{"formula": "Mg(0001) on AlF3(10−10) (rhombohedral trifluoride structure)", "xc": "ML-r2SCAN+rVV10 with HSE06 band edges", "electron barrier [eV]": 2.28}
{"formula": "In(101) bonded to HfGeO4(001)", "xc": "ML-r2SCAN+rVV10 with HSE06 band edges", "electron barrier [eV]": 1.41}
{"formula": "Fe(110) on K-ended KMgF3(001) (cubic perovskite structure)", "xc": "ML-r2SCAN+rVV10 with HSE06 band edges", "electron barrier [eV]": 4.22}
{"formula": "CuZn(110) bonded to MgF2(101)", "xc": "ML-r2SCAN+rVV10 with HSE06 band edges", "electron barrier [eV]": 3.25}